# Learned estimates of DFT results (not simulated directly)

Ba$_3$NiOs$_2$O$_9$ in P$\bar{3}$m1 (evaluated at temperature T = 300 K) was studied in ML-r2SCAN+U, where its isotopically pure lattice thermal conductivity equals 7.0 W/m-K. double perovskite barium indium tantalate was studied in ML-r2SCAN meta-GGA, where its lattice contribution to the thermal conductivity at 300 K (directional average, single isotope per element, r2SCAN + BTE) equals 6.5 W/m-K. GaPTe in R3 (temperature: 300) was studied in ML-r2SCAN meta-GGA, where its lattice contribution to the thermal conductivity at 300 K (directional average, single isotope per element, r2SCAN + BTE) equals 5.2 W/m-K. ordered ZnSe$_{0.5}$S$_{0.5}$ in I$\bar{4}$2d (temperature: 300) was studied in ML-r2SCAN+rVV10, where its lattice contribution to the thermal conductivity at 300 K (directional average, single isotope per element, r2SCAN + BTE) equals 20.0 W/m-K. Within ML-r2SCAN+U, ScGaY$_2$O$_6$ in P4/mbm (evaluated at temperature T = 300 K) is found to have an isotopically pure lattice thermal conductivity of 4.2 W/m-K. SiAsS in P$\bar{1}$ (evaluated at temperature T = 300 K) was studied in ML-r2SCAN meta-GGA, where its isotopically pure lattice thermal conductivity equals 9.7 W/m-K. Within ML-r2SCAN+rVV10, SrAl$_2$Se$_4$ in I422 (evaluated at temperature T = 300 K) is found to have an isotopically pure lattice thermal conductivity of 2.86 W/m-K. Mg$_3$B$_2$O$_7$ in Cmc2$_1$ (evaluated at temperature T = 300 K) was studied in ML-r2SCAN+U, where its isotopically pure lattice thermal conductivity equals 5.3 W/m-K.